Compound	Method	Remark	Unrelaxed Wad [J m-2]
Al3In on amorphous ZrO2	ML-DFT-r2SCAN	a learned potential made the glass	1.77